Properties predicted by machine learning for materials that may not exist (not simulated directly).

## NiSi2(110)/ML BiOBr contact
ML-r²SCAN+rVV10 results
work per unit area to rigidly separate the interface: 0.29 J m⁻²

## Os(10-10)/ML GaSe contact
ML-r²SCAN+rVV10 results
work per unit area to rigidly separate the interface: 1.21 J m⁻²

## Ir(110)/ML BiOI contact
ML-r²SCAN+rVV10 results
work per unit area to rigidly separate the interface: 0.97 J m⁻²

## monolayer arsenene on Zr(0001)
ML-r²SCAN+rVV10 results
work per unit area to rigidly separate the interface: 4.05 J m⁻²

## VSe2/ML MoSSe (S side down) contact
ML-r²SCAN+rVV10 results
work per unit area to rigidly separate the interface: 0.31 J m⁻²

## NbS2/ML ZrS2 contact
ML-r²SCAN+rVV10 results
work per unit area to rigidly separate the interface: 0.26 J m⁻²

## Co(0001)/ML α-In2Se3 (octahedral In down) contact
ML-r²SCAN+rVV10 results
work per unit area to rigidly separate the interface: 2.21 J m⁻²

## monolayer ZrS3 on Ru(10-11)
ML-r²SCAN+rVV10 results
work per unit area to rigidly separate the interface: 4.21 J m⁻²

## Al(111)/ML PtSe2 contact
ML-r²SCAN+rVV10 results
work per unit area to rigidly separate the interface: 0.68 J m⁻²

## Ag(110)/ML h-BN contact
ML-r²SCAN+rVV10 results
work per unit area to rigidly separate the interface: 0.39 J m⁻²

## Ru(0001)/ML phosphorene contact
ML-r²SCAN+rVV10 results
work per unit area to rigidly separate the interface: 3.80 J m⁻²

## ZrSiS/ML PdS2 contact
ML-r²SCAN+rVV10 results
work per unit area to rigidly separate the interface: 0.29 J m⁻²

## ZrTe2/ML HfSe2 contact
ML-r²SCAN+rVV10 results
work per unit area to rigidly separate the interface: 0.24 J m⁻²

## Rh(111)/ML WSSe (Se side down) contact
ML-r²SCAN+rVV10 results
work per unit area to rigidly separate the interface: 1.23 J m⁻²

## monolayer HfS2 on Mg(10-10)
ML-r²SCAN+rVV10 results
work per unit area to rigidly separate the interface: 0.83 J m⁻²

## monolayer SnS on TaS2
ML-r²SCAN+rVV10 results
work per unit area to rigidly separate the interface: 0.44 J m⁻²

## Al(100)/ML GeS contact
ML-r²SCAN+rVV10 results
work per unit area to rigidly separate the interface: 0.58 J m⁻²

## TaC(100)/ML Bi2Se3 contact
ML-r²SCAN+rVV10 results
work per unit area to rigidly separate the interface: 0.73 J m⁻²

## As(0001)/ML α-In2Se3 (tetrahedral In down) contact
ML-r²SCAN+rVV10 results
work per unit area to rigidly separate the interface: 0.23 J m⁻²

## AuIn2(111)/ML MoTe2 contact
ML-r²SCAN+rVV10 results
work per unit area to rigidly separate the interface: 0.46 J m⁻²

## Sc(0001)/ML MoSe2 contact
ML-r²SCAN+rVV10 results
work per unit area to rigidly separate the interface: 2.19 J m⁻²

## HfN(100)/ML InSe contact
ML-r²SCAN+rVV10 results
work per unit area to rigidly separate the interface: 2.21 J m⁻²

## ZrC(100)/ML ZrSe2 contact
ML-r²SCAN+rVV10 results
work per unit area to rigidly separate the interface: 0.80 J m⁻²

## monolayer InSe on 1T-TaSe2
ML-r²SCAN+rVV10 results
work per unit area to rigidly separate the interface: 0.24 J m⁻²